Rough figures, taken from calculations and perturbed at random

approximate HSE run on diamond (C), N_C–Sn_C complex finished: complex binding energy (> 0 is attractive) for n-type limit, E_F = E_c = 2.42 eV
approximate HSE run on alpha-Al2O3 (R-3c), Zr_Al–H_i complex finished: complex binding energy (> 0 is attractive) for Zr_Al′ + H_i′ -> (Zr_Al-H_i)′′ = 0.74 eV
approximate HSE run on 2H-WS2 (P63/mmc), Mo on W's site next to a vacancy of S finished: complex binding energy (> 0 is attractive) for Mo_W^{×} + V_S′ -> (Mo_W-V_S)′ = 0.11 eV
approximate HSE run on monoclinic HfO2 (P21/c), N on O's site next to interstitial Li finished: complex binding energy (> 0 is attractive) for neutral pair from neutral constituents = 4.44 eV